Machine-learning estimates for known or invented materials (not first-principles results).

AlAs1−xPx (x = 0.1875)/InxGa1−xP (x = 0.125) heterojunction grown on Ge0.9Sn0.1(001) / ML-HSE06+SOC (remark: this method failed a lab check) / conduction band lineup (In0.125Ga0.875P measured from AlAs0.8125P0.1875): 0.0 eV
rock salt-type ZrC(110)–Cu3Au(111) interface / ML-r²SCAN+rVV10 (remark: this method failed a lab check) / work of separation W_sep: 3.2 J m⁻²
InGa2Te3 [C2/m, monoclinic], In monovacancy / ML-HSE06 hybrid DFT (remark: further charges may be stable) / (0/1-) acceptor level above the valence band: 0.2 eV
Sr2CePtO6 [Fm-3m] / ML-r2SCAN meta-GGA / Tr(κL)/3 of the isotopically pure material at room temperature (BTE, r2SCAN functional): 4 W/m-K
largely disordered BeW on amorphous HfO2 with 2 O/nm² between them / ML-r2SCAN meta-GGA (remark: a learned potential made the glass; this method failed a lab check) / EWF: 4.0 eV
Ac3Te3Br2Cl [Pnma, orthorhombic] / ML-r²SCAN+rVV10 / bulk modulus K: 50 GPa
Ni8Cu [I4/mmm, tetragonal], (0 0 1) surface / ML-r2SCAN meta-GGA / surface formation energy: 2.5 J m⁻²
SrMgIn2O5 [Pbam, orthorhombic] / ML-r2SCAN meta-GGA (remark: without LO-TO splitting) / highest phonon wavenumber at q = 0 (without LO–TO splitting): 666 cm^-1